Machine-learning estimates, not calculations

InGaAs2 in P-4m2, +1 state of Ti_int, ordered zinc-blende
functional: ML-estimated r2SCAN
energy barrier for diffusion (excluding formation): 0.96 eV

zinc-blende GaSb, interstitial Ru atom, q = +1
functional: estimated r2SCAN
migration energy: 0.74 eV

tetragonal ZrO2, Ti(i)^+1
functional: estimated r2SCAN
migration energy: 1.97 eV

bixbyite Sc2O3, interstitial Ag atom carrying total charge +2
functional: surrogate r2SCAN
long-range migration barrier: 1.49 eV

zinc-blende CdTe, Zr_int [+2]
functional: estimated r2SCAN
migration barrier: 1.22 eV

Ge, +1 state of K on the Ge site paired with a Ge vacancy, diamond-cubic
functional: estimated r2SCAN
hopping barrier for long-range diffusion: 1.99 eV

ZrN in Fm-3m, vacancy-mediated Ge_Zr (V_Zr partner), rock-salt
functional: ML-r2SCAN
long-range migration barrier: 3.19 eV

silicon, vacancy-mediated Ga_Si (V_Si partner) in charge state +1
functional: ML-r2SCAN
long-range migration barrier: 1.51 eV

anatase TiO2, Cl_O bound to a nearest-neighbour O vacancy, q = +1
functional: surrogate r2SCAN
kinetic barrier to long-range diffusion: 2.64 eV

ZnS, Sc(Zn) diffusing via V(Zn) in the -1 charge state, zinc-blende
functional: estimated r2SCAN
migration energy: 1.46 eV

YOF, +2 state of Sn_int, rhombohedral
functional: estimated HSE06
energy barrier for diffusion (excluding formation): 1.73 eV

TaN, vacancy-mediated W_N (V_N partner), WC-type
functional: ML-predicted r2SCAN
migration barrier: 4.89 eV